an ML model of a dielectric-dependent hybrid with spin–orbit coupling gives the KTaO₃–La₀.₅Bi₀.₅ScO₃ heterointerface on CaHfO₃(001) (remark: this method failed a lab check) an Ec(La₀.₅Bi₀.₅ScO₃) - Ec(KTaO₃) of 1.0 eV.